Machine-learning estimates for real and hypothetical materials:

non-crystalline niobium oxynitride (N/(N+O) = 0.2); ML-r2SCAN+rVV10 (remark: a learned potential made the glass); Young's modulus: 94 GPa
amorphous Nb62Fe28Bi10 oxide; ML-r2SCAN+rVV10 (remark: a learned potential made the glass); Young's modulus: 71 GPa
amorphous Te85Ba15 oxide; ML-r2SCAN+rVV10 (remark: a learned potential made the glass); Young's modulus: 38.7 GPa
amorphous Fe54Nb46 oxide; ML-r2SCAN+rVV10 (remark: a learned potential made the glass); Young's modulus: 80 GPa